Estimates from a network trained on simulations (not first-principles results):

| Formula | Space group | System | Method | E_form [eV] |
|---|---|---|---|---|
| SbPSe4 | No. 2 | Vac(Se)⁰, Se-rich growth conditions | ML-r2SCAN+rVV10 | 0.81 |
| AgCdInS3 | No. 8 | Vac(Ag)⁰, Ag-rich growth conditions | ML-r2SCAN+rVV10 | 0.82 |
| Nd9Mg2V2In3O25 | No. 1 | Va(O)⁰, O-rich growth conditions | ML-r²SCAN | 3.33 |
| Hf5Zr3Ti4Pb2C2 | No. 10 | Vac(Ti)⁰, Ti-rich growth conditions | ML-r²SCAN | 2.07 |
| Pd11As6 | No. 38 | Vac(Pd)⁰, Pd-rich growth conditions | ML-r²SCAN | 0.47 |
| Th3Al4PN23 | No. 87 | Vac(N)⁰, N-rich growth conditions | ML-r²SCAN | 0.08 |
| Sr3Y2N4 | No. 141 | Vac(N)⁰, N-rich growth conditions | ML-r²SCAN | 2.33 |
| YThSi2 | No. 11 | Vac(Si)⁰, Si-rich growth conditions | ML-r²SCAN | 2.14 |
| ZnB6F6 | No. 2 | Vac(F)⁰, F-rich growth conditions | ML-r²SCAN | 5.89 |
| Cu4SnTe4 | No. 2 | Vac(Cu)⁰, Cu-rich growth conditions | ML-r²SCAN | -0.11 |
| AgTi2(AsO4)3 | No. 167 | Vac(O)⁰, O-rich growth conditions | ML-r2SCAN+U | 2.21 |
| Y3Ni4In4 | Immm | neutral In vacancy, In-rich | ML-r²SCAN | 1.81 |